Estimated by a model fitted to DFT

compound & theory & remark & work of separation [J m-2] \\
\hline
tetragonal pentamolybdenum trisilicide (110) grown on anti-K2NiF4-type Ca$_4$Bi$_2$O(001) & estimated r²SCAN+rVV10 & this method failed a lab check: work of separation & 1.3 \\
Im-3m Nb(100) on Fm-3m Co2MnGa(110) & estimated r²SCAN+rVV10 & - & 4.2 \\
P63/mmc Nb2GaC(0001) on Im-3m Nb(100) & estimated r²SCAN+rVV10 & - & 4.2 \\
Fd-3m Si(100) on Fm-3m RbI(100) & estimated r²SCAN+rVV10 & - & 0.3 \\
tetragonal pentatantalum trisilicide (110) grown on hexagonal neodymium(0001) & estimated r²SCAN+rVV10 & - & 3.1 \\
orthorhombic titanium monosilicide (001) grown on CaF2-type nickel disilicide (111) & estimated r²SCAN+rVV10 & - & 2.8 \\
bismuth(0001) in contact with strontium molybdate(IV) (110) & estimated r²SCAN+rVV10 & this method has passed no lab check, and failed one on pairs that react & 0.6 \\
monoclinic tantalum diarsenide (20$\bar{1}$) grown on rhombohedral KNdTe$_2$(10$\bar{1}$4) & estimated r²SCAN+rVV10 & this method failed a lab check: work of separation & 0.7 \\
cubic LaMg(110) grown on tetragonal praseodymium oxyiodide (001) & estimated r²SCAN+rVV10 & this method failed a lab check: work of separation & 0.4 \\
orthorhombic Si$_2$CN$_4$(100) grown on cuprite cuprous oxide (110) & estimated r²SCAN+rVV10 & - & 1 \\
body-centered cubic niobium(110) grown on monoclinic gallium(III) sulfide (010) & estimated r²SCAN+rVV10 & this method failed a lab check: work of separation & 2.1 \\
orthorhombic vanadium monoboride (010) grown on γ-Ni(100) & estimated r²SCAN+rVV10 & - & 5.6 \\
Pt(111) on KBr(001) (rock salt structure) & estimated r²SCAN+rVV10 & this method failed a lab check: a work of adhesion's change between two substrates & 0.6 \\
lanthanum(001) in contact with molybdenum dioxide ($\bar{1}$01) & estimated r²SCAN+rVV10 & this method has passed no lab check, and failed one on pairs that react & 2.9 \\
Pt$_3$Sn(111) in contact with hafnium monosilicide (210) & estimated r²SCAN+rVV10 & this method has passed no lab check, and failed one on pairs that react & 3.5 \\
monoclinic scandium disilicate (110) grown on trigonal Li$_2$CeP$_2$(0001) & estimated r²SCAN+rVV10 & - & 0.6 \\
hexagonal manganese arsenide (10$\bar{1}$1) grown on tetragonal titanium hydride (101) & estimated r²SCAN+rVV10 & - & 1.8 \\
P63/mmc RhTe(10-10) on P6/mmm YB2(11-20) & estimated r²SCAN+rVV10 & - & 2.3 \\
tetragonal SrGa$_4$(103) grown on chalcopyrite magnesium germanium arsenide (110) & estimated r²SCAN+rVV10 & this method failed a lab check: work of separation & 1 \\
tetragonal pentamolybdenum trisilicide (110) grown on trirutile magnesium antimonate (001) & estimated r²SCAN+rVV10 & this method failed a lab check: work of separation & 3.5 \\
L12 trinickel silicide (111) grown on rhombohedral antimony(0001) & estimated r²SCAN+rVV10 & - & 1.6 \\
AlB2-type ytterbium disilicide (11$\bar{2}$1) grown on monoclinic magnesium metavanadate (10$\bar{1}$) & estimated r²SCAN+rVV10 & this method failed a lab check: work of separation & 1.3 \\
titanium nitride (001) in contact with hafnium disilicide (111) & estimated r²SCAN+rVV10 & this method has passed no lab check, and failed one on pairs that react & 1.6 \\
Pm-3m LaSn3(111) on I-42d MgGeP2(100) & estimated r²SCAN+rVV10 & this method failed a lab check: work of separation & 1.2 \\
Pm-3n Nb3Sn(110) on Fm-3m PrH2(110) & estimated r²SCAN+rVV10 & - & 2.4 \\
orthorhombic palladium monogermanide (101) grown on hexagonal vanadium phosphide (10$\bar{1}$0) & estimated r²SCAN+rVV10 & - & 2 \\
P63/mmc Ti(0001) on I4/mcm Co2B(211) & estimated r²SCAN+rVV10 & - & 5.4 \\
I-42d CuInS2(110) on Cmce BaSiN2(010) & estimated r²SCAN+rVV10 & - & 0.5 \\
Fm-3m BaSe(100) on Fm-3m Rb2TeCl6(100) & estimated r²SCAN+rVV10 & - & 0.2 \\
body-centered cubic sodium(100) grown on hexagonal molybdenum disulfide (0001) & estimated r²SCAN+rVV10 & this method failed a lab check: work of separation & 0.7 \\
cubic copper(I) chloride (100) grown on B1 potassium fluoride (100) & estimated r²SCAN+rVV10 & - & 0.4 \\
tetragonal calcium peroxide (001) grown on monoclinic bismuth vanadate (010) & estimated r²SCAN+rVV10 & - & 0.6 \\